MoSe2 (0001) with a TiN (100) overlayer was studied in ML-r2SCAN+rVV10, where its interface dipole equals -1.42 eV.
Within ML-r2SCAN+rVV10, Na3P (0001) with an IrO2 (110) overlayer is found to have an interface dipole of 3.57 eV.